Approximate values from a learned model for possibly hypothetical materials.

amorphous Ta–Si–La–O–N (15.9 at.% Ta, 14.2 at.% Si, 4.5 at.% La, 46.4 at.% O and 19 at.% N) was studied in ML-DFT (r2SCAN) (remark: a learned potential made the glass), where its estimated gap with tail states equals 2.67 eV.